Machine-learning estimates, not calculations

| formula | theory | remark | W_sep [J m-2] |
|---|---|---|---|
| Pbcn MgTe2O5(001) on F-43m BeSe(110) | surrogate r2SCAN+rVV10 | - | 0.49 |
| orthorhombic iridium monosilicide (101)/tetragonal tantalum dioxide (100) interface | surrogate r2SCAN+rVV10 | - | 1.63 |
| cubic SrMg(110)/cubic iron(100) interface | surrogate r2SCAN+rVV10 | - | 2.02 |
| lithium(110)/molybdenum diboride (01−12) stack | surrogate r2SCAN+rVV10 | this method has passed no lab check, and failed one on pairs that react | 2.98 |